Within ML-r²SCAN+rVV10 with HSE06 band edges, Co_Al in InAlAs₂ (space group R3m, No. 160) (remark: further charges may be stable) is found to have a (+/0) charge transition level above the VBM of 0.01 eV.
TaCu on top of Al₂O₃ was studied in ML-DFT (r2SCAN) (remark: a learned potential made the glass; this method failed a lab check), where its effective work function (EWF) equals 3.99 eV.
bilayer P₂S₃ (space group 2) was studied in ML-r²SCAN+rVV10 (remark: this method failed a lab check), where its energy per unit area required to separate the layers equals 0.231 J m⁻².
Within ML-DFT (r2SCAN), MgAcN (space group P4/nmm, No. 129) is found to have an enthalpy of formation of -0.82 eV/atom.
Within ML-r²SCAN with HSE06 band edges, Nb on Hf's site in HfO2 (space group Pca21) (in the growth that favours it most) (remark: further charges may be stable) is found to have a midgap formation energy of 0.52 eV.
a-Se-Te (15 at.% Te, balance Se) was studied in ML-r²SCAN+rVV10 (remark: a learned potential made the glass), where its E-modulus equals 12.9 GPa.
Nb₂GaC (niobium gallium carbide) (space group P6₃/mmc, No. 194) was studied in ML-revTPSS, where its estimated E_g equals 0.00 eV.
Within ML-GW (G₀W₀@r²SCAN), RbLaGa₃SnF₁₅ (space group P1̄, No. 2) is found to have an estimated E_g of 7.71 eV.
Within ML-r²SCAN+rVV10 with HSE06 band edges, the A15 Nb₃Au(110)/cubic RuSi(100) contact (remark: this method failed a lab check) is found to have an n-type barrier height of 0.38 eV.
Within ML-RPBE, the (010) Y₂LiSe surface (space group Cmcm, No. 63) is found to have an energy of hydrogen adsorption with the revised Perdew–Burke–Ernzerhof (RPBE) functional of -0.75 eV.
ZrTi2Os6Ru3C12 (space group Pmmm) was studied in ML-DFT (r2SCAN), where its estimated E_g equals 0.00 eV.
β-In₀.₅Al₁.₅O₃/β-Ga₂O₃, pseudomorphic on β-Al₀.₇₅Ga₁.₂₅O₃(001) was studied in an ML model of a dielectric-dependent hybrid + SOC (remark: this method failed a lab check), where its valence band step from β-Ga₂O₃ to β-Al₁.₅In₀.₅O₃ equals -0.19 eV.
Within ML-DFT (r2SCAN), Ca2Mn2C3 (space group C2/m) is found to have a shear modulus G of 48.2 GPa.
amorphous niobium titanium oxide (Nb₀.₈₉Ti₀.₁₁O₂.₄₄₅) was studied in ML-r²SCAN+rVV10 (remark: a learned potential made the glass), where its formation energy per atom equals -2.88 eV/atom.
Within ML-DFT (r2SCAN), a neutral Bi vacancy in LaMgBi (space group P-62m) (Bi-rich) is found to have a formation energy of 3.21 eV.
Within ML-r²SCAN+rVV10 with HSE06 band edges, the cubic LaSb(100)/cubic MgSe₂(110) contact (remark: this method failed a lab check) is found to have an n-type barrier height of 1.10 eV.
The (0001) surface of Hf5Rh2C12 (space group R-3m) was studied in ML-BEEF-vdW, on RPBE's structures, where its BEEF-vdW adsorption energy of OOH equals 3.78 eV.
Within ML-DFT (r2SCAN), the (110) SrIr₂Al₉ surface (space group I4₁/amd, No. 141) is found to have a work function Φ of 3.85 eV.
Within an ML model of a dielectric-dependent hybrid + SOC, SrSn0.25Ti0.75O3/Ba0.5Sr0.5Zr0.75Hf0.25O3 on Ca0.5Pb0.5ZrO3(001) (remark: this method failed a lab check) is found to have a valence band step from Ba₀.₅Sr₀.₅Zr₀.₇₅Hf₀.₂₅O₃ to SrSn₀.₂₅Ti₀.₇₅O₃ of 0.63 eV.
Within ML-HSE06 + SOC, Al₀.₈₇₅In₀.₁₂₅As/GaSb₀.₅As₀.₅, pseudomorphic on GaAs(001) (remark: this method failed a lab check) is found to have a valence band step from GaAs₀.₅Sb₀.₅ to In₀.₁₂₅Al₀.₈₇₅As of -1.10 eV.
Within ML-DFT (r2SCAN), the (112̄2) Hf₃In₅Co surface (space group P3̄m1, No. 164) is found to have a surface formation energy of 1.05 J m⁻².
Within ML-DFT (r2SCAN), the (1110) surface of Mg2Zn3SeS4 (space group I-4m2) (from the bulk band edges) is found to have an ionization energy of 6.37 eV.
Within ML-r²SCAN+rVV10, ZrO₂(111) (baddeleyite structure) covered by Cu₃Au(111) (remark: this method failed a lab check) is found to have a reversible work per unit area to separate the interface into two free surfaces of 0.88 J m⁻².
Within ML-r²SCAN+rVV10, Pnma NdBO3(011) on Fd-3m Si(110), fit 3 (remark: this method failed a lab check) is found to have a work per unit area to separate the interface into two free surfaces of 0.84 J m⁻².
Within ML-DFT (r2SCAN), Sc₆Se₃S₄ (space group P1, No. 1) is found to have an enthalpy of formation of -2.08 eV/atom.
a-In-Ge-Se-Te (22 at.% Ge, 21 at.% Se and 9 at.% Te, balance In) was studied in ML-r²SCAN+rVV10 (remark: a learned potential made the glass), where its formation energy per atom equals -0.20 eV/atom.
Within ML-DFT (r2SCAN), OsSi₁₅B₈P₈ (space group C2, No. 5) is found to have an isotope-pure κ_ph at T = 300 K, averaged over directions (BTE, r2SCAN) of 62 W/(m·K).
Within ML-hybrid DFT (HSE06), Rb₂AlCdNiAsSe₄ (space group Pm, No. 6) is found to have an enthalpy of formation of -0.88 eV/atom.
Within ML-r²SCAN+rVV10 with HSE06 band edges, U on Ag's site in CsAgUS3 (space group Cmcm) (in the growth that favours it most) (remark: further charges may be stable) is found to have a midgap formation energy of 2.10 eV.
YNbO₄ (yttrium niobate) (space group I4₁/a, No. 88) was studied in ML-r²SCAN and HSE06, where its ε(0) equals 18.7.
Y₅Ru₃Ga₂ (space group I2₁3, No. 199) was studied in ML-DFT (r2SCAN), where its plasma frequency equals 1.84 eV.
Within ML-r²SCAN+rVV10 with HSE06 band edges, the tetragonal Hf₃Ge₂(110)/trigonal CaMg₂Sb₂(0001) contact (remark: this method failed a lab check) is found to have an n-type barrier height of 0.41 eV.